Output of a DFT surrogate for real and hypothetical materials (not first-principles results).

compound, symmetry, functional, ordinary index n_o at 589 nm (E ⊥ c)
RbCaPaO4, I4mm, ML-r²SCAN shifted to the HSE06 gap with spin–orbit coupling, 1.83
TlKNa2Li12Si4O16, I4/m, ML-r²SCAN shifted to the HSE06 gap, 1.71